Task: estimate the ML-r²SCAN+U and HSE06 result for Cu$_{6}$Ge$_{5}$O$_{14}$(BO$_{3}$)F (space group P1, no. 1).
Answer: refractive index n 1.75

Q: What does ML-DFT-r2SCAN give for the Mg-Hf-Pt compound MgHf$_{2}$Pt$_{3}$ (space group Imma, no. 74)?
A: The ε$_{1}$ at 633 nm is -6.0.

Task: estimate the ML-DFT-r2SCAN result for NaHoSn (space group P63mc) (remark: probably metallic, and in good metals electrons carry most of the heat).
Answer: κ$_{min}$ 0.499 W/mK

Q: What does ML-DFT-r2SCAN give for the Co-Ta-Ga compound Co$_{12}$Ta$_{3}$Ga (space group P4/mmm, no. 123)?
A: The 633 nm reflectance is 61.6 %.

Q: What does ML-r²SCAN+U shifted to the HSE06 gap give for CuIn(PO4)2 (space group P-1)?
A: The direct absorption edge (α = 10 μm⁻¹) is 2.34 eV.

Task: estimate the ML-DFT-r2SCAN result for titanium tantalum nitride (TiTaN$_{3}$) (space group R$\bar{3}$, no. 148).
Answer: predicted smallest direct gap 1.62 eV

Q: What does ML-DFT-HSE06 give for C$_{3}$H$_{10}$Br$_{2}$As$_{2}$Pt (space group Pbcm, no. 57)?
A: The predicted smallest direct gap is 3.04 eV.

Task: estimate the ML-DFT-r2SCAN result for CaCd2Zn6 (space group P4/mmm).
Answer: 650 nm reflectance 74.4 %